Estimated by a model fitted to DFT

compound, theory, remark, separation work [J/m²]
orthorhombic SrRuO3(010)/cubic LaN(100), surrogate r2SCAN+rVV10, this method failed a lab check: work of separation, 4.47
hexagonal NbSi2(0001)/cubic ScAl3(111), surrogate r2SCAN+rVV10, -, 3.25